Estimates for ideal, clean interfaces

We ran surrogate r²SCAN+rVV10 on PtGe(001) on Zr5Te6(10-10) and found that its work of separation W_sep is 1.2 J m-2.
We ran surrogate r²SCAN+rVV10 on NbIr(110) on TaN(10-11) (P-6m2) and found that its work of separation W_sep is 5.3 J m-2.
When Pd4Se(100) on Si(100) is calculated with surrogate r²SCAN+rVV10 (remark: this method failed a lab check: work of separation), the work of separation W_sep is 3.9 J m-2.
When Zr5Te6(10-11) on InP(110) is calculated with surrogate r²SCAN+rVV10 (remark: this method failed a lab check: work of separation), the work of separation W_sep is 0.8 J m-2.
When I4/mmm MoSi2(110) on Pm-3n Nb3Te(100) is calculated with surrogate r²SCAN+rVV10, the work of separation W_sep is 3.5 J m-2.
We ran surrogate r²SCAN+rVV10 on GeSb2Te4(0001) on ZnAs(001) and found that its work of separation W_sep is 0.3 J m-2.
When ZrIr3(111) on MgCu2(111) is calculated with surrogate r²SCAN+rVV10, the work of separation W_sep is 4 J m-2.
When Ba2HfS4(001) on Cu3NbS4(100) is calculated with surrogate r²SCAN+rVV10, the work of separation W_sep is 0.8 J m-2.
When Fm-3m NbN(100) on R-3m LaCuO2(01-12) is calculated with surrogate r²SCAN+rVV10 (remark: this method failed a lab check: work of separation), the work of separation W_sep is 1.2 J m-2.
When PdGa(110) on tetragonal PbTiO3(210) is calculated with surrogate r²SCAN+rVV10 (remark: this method failed a lab check: work of separation), the work of separation W_sep is 1.2 J m-2.
When Ta4N5(001) on TiSe(10-10) is calculated with surrogate r²SCAN+rVV10, the work of separation W_sep is 1.1 J m-2.
When LaMg3(110) on Th(100) is calculated with surrogate r²SCAN+rVV10, the work of separation W_sep is 1.8 J m-2.
When I4/mcm Ta2Si(101) on Fm-3m NdS(100) is calculated with surrogate r²SCAN+rVV10, the work of separation W_sep is 1.9 J m-2.
We ran surrogate r²SCAN+rVV10 on Zr3AlN(010) on BaI2(001) (remark: this method failed a lab check: work of separation) and found that its work of separation W_sep is 1 J m-2.
When K(110) on BaPd(010) is calculated with surrogate r²SCAN+rVV10, the work of separation W_sep is 0.4 J m-2.
We ran surrogate r²SCAN+rVV10 on MgCu2(100) on Ir3Si(110) and found that its work of separation W_sep is 4 J m-2.